W2MoFe18O36 [Pccn], at T = 300 K; ML-r2SCAN; four-phonon share of heat-carrying phonon scattering in per cent 6.8
TiCr2Rb2S6 [C2/m]; ML-r2SCAN shifted to the HSE06 gap; real refractive index (589 nm) 3.16
VZn2BiO6 [Pnma]; ML-r2SCAN; binding energy of the electron polaron 227 meV
CuBaAs2 [Cmcm]; ML-r2SCAN; reflectivity at 650 nm 44.4 %